These calculated values have been blurred a little, so none is exact

When a defect pair of Hf-site Y and Hf-site Ti in monoclinic hafnium dioxide (P2₁/c, no. 14) is calculated with approximate HSE06, the binding energy (positive if they attract) (Ti_Hf(0) + Y_Hf(0) → Ti_Hf–Y_Hf(0)) is 0.71 eV.
When a defect pair of Zr-site Ti and Zr-site Ca in monoclinic zirconium oxide (P2₁/c, no. 14) is calculated with approximate HSE06, the binding energy (positive if they attract) (Ca_Zr(-2) + Ti_Zr(0) → Ca_Zr–Ti_Zr(-2)) is 0.27 eV.
When C on Si's site next to F on O's site in alpha-quartz SiO2 (P3221) is calculated with approximate HSE06, the binding energy (positive if they attract) (Fermi level at mid-gap) is 2.08 eV.
We ran approximate HSE06 on a defect pair of Al-site Ga and Al-site Ca in AlN (aluminum nitride) and found that its binding energy (positive if they attract) (Ca_Al(-1) + Ga_Al(0) → Ca_Al–Ga_Al(-1)) is -0.17 eV.
We ran approximate HSE06 on a defect pair of an interstitial F atom and C-site S in 4H-silicon carbide and found that its binding energy (positive if they attract) (S_C(+1) + F_i(-1) → S_C–F_i(0)) is 0.93 eV.
When Zn on Ga's site next to a vacancy of Ga in wurtzite GaN (P63mc) is calculated with approximate HSE06 (remark: Zn_Ga–v_Ga(-4) may not be converged; Zn_Ga–v_Ga can rearrange into a lower defect), the binding energy (positive if they attract) (Fermi level at the conduction band's bottom) is -1.41 eV.
We ran approximate HSE06 on a defect pair of an interstitial H atom and a missing Al atom in α-aluminium oxide (R3̄c, no. 167) (remark: v_Al can rearrange into a lower defect) and found that its binding energy (positive if they attract) (v_Al(-3) + H_i(+1) → v_Al–H_i(-2)) is 2.75 eV.